Rough figures, taken from calculations and perturbed at random

Calculations on the Hf_Al substitutional defect paired with the N_O substitutional defect at nearest-neighbour distance in rhombohedral LaAlO3 in R-3c with approximate HSE06 yield a ε(+2/0) referenced to the valence band edge of 1.35 eV. With approximate HSE06, we obtain for a complex of a single O interstitial and interstitial O at nearest-neighbour separation in monoclinic ZrO2 in P21/c an energy released by the reaction O_i(0) + O_i(+2) → O_i–O_i(+2) of -0.03 eV. Calculations on Ga substituting for Cd directly beside Ga on the Cd sublattice in zinc-blende CdTe in F-43m with approximate HSE06 yield a binding energy (positive if they attract) (Ga_Cd(+1) + Ga_Cd(+1) → Ga_Cd–Ga_Cd(+2)) of 0.09 eV. Calculations on a nearest-neighbor pair of an extra, interstitial hydrogen atom and magnesium on the titanium site in anatase TiO2 with approximate HSE06 (remark: the host may rearrange around Mg_Ti–H_i(+1)) yield a +1/-1 charge-state transition energy above the VBM of 0.73 eV.